According to ML-r²SCAN+rVV10, I-42d MgGeP2(001) on top of Pnma TcP3(100) (remark: this method failed a lab check) has a separation work of 1.90 J/m2.
According to ML-r²SCAN+rVV10, P42/mnm MoO2(100) on top of Fm-3m TiN(100) (remark: this method failed a lab check) has a separation work of 1.57 J/m2.
At the ML-r²SCAN+rVV10 level, Fd-3m LaPt2(110) on top of P-4m2 AlInP2(100) [zincblende (110)] (remark: this method failed a lab check) shows a separation work of 2.13 J/m2.
At the ML-r²SCAN+rVV10 level, I-42d CuAlS2(101) on top of Pmmn Cu3Al(001) (remark: this method failed a lab check) shows a separation work of 1.27 J/m2.
At the ML-r²SCAN+rVV10 level, Pnnm RuSb2(110) on top of Fddd RuGa2(010) (remark: this method failed a lab check) shows a separation work of 2.16 J/m2.
At the ML-r²SCAN+rVV10 level, I4/mmm Th2N2Te(101) on top of Fm-3m YN(100) (remark: this method failed a lab check) shows a separation work of 1.06 J/m2.
At the ML-r²SCAN+rVV10 level, F-43m GaAs(110) on top of Pnma GeSe(100) (remark: this method failed a lab check) shows a separation work of 0.35 J/m2.
According to ML-r²SCAN+rVV10, I4/mmm Ba2ZrS4(001) on top of Fm-3m LuN(100) (remark: this method failed a lab check) has a separation work of 0.59 J/m2.
At the ML-r²SCAN+rVV10 level, R-3m TlBiTe2(0001) on Fm-3m SrCl2(110) (remark: this method failed a lab check) shows a separation work of 0.29 J/m2.
According to ML-r²SCAN+rVV10, I4/mmm In(101) on I4/mmm La2O2Te(101) (remark: this method failed a lab check) has a separation work of 0.67 J/m2.
According to ML-r²SCAN+rVV10, Fm-3m Ag(100) on top of P41212 TeO2(110) (remark: this method failed a lab check) has a separation work of 0.62 J/m2.
According to ML-r²SCAN+rVV10, Pnma Li3PO4(101) on top of P6/mmm MgB2(0001) (remark: this method failed a lab check) has a separation work of 1.12 J/m2.